Values estimated by a neural network for materials that may not exist (not first-principles results):

1. HgGa2S4 [I-4], Ga migration by the vacancy mechanism, charge: 2, path: the easiest: ML-HSE06 on a learned potential's paths migration barrier Em 1.41 eV
2. AgGa2SbSe2(001) surface [I-4m2, #119], from the bulk band edges: ML-HSE06 ionization potential 5.00 eV
3. bilayer TaFeSe3: ML-r2SCAN+rVV10 (remark: this method failed a lab check) separation energy per unit area 0.315 J/m2
4. monolayer WSe2 on RhTe2: ML-r2SCAN+rVV10 with HSE06 band edges (remark: this method failed a lab check) barrier height ΦBn 1.26 eV
5. KTiHF6 [P1]: ML-r2SCAN conduction-band effective mass 34 m0
6. Pr4Ni25 [R-3m]: ML-r2SCAN E_form -0.15 eV atom⁻¹
7. Hf2TaRh3 [R-3m], (10-17) surface: ML-r2SCAN surface formation energy 2.32 J/m2
8. junction between MgS1−xSex (x = 0.125) and Si0.71875Ge0.21875Sn0.0625, coherently strained to (110)-oriented GaAs: ML-HSE06 with spin–orbit coupling (remark: this method failed a lab check) conduction band step from MgS0.875Se0.125 to Si0.71875Ge0.21875Sn0.0625 -0.59 eV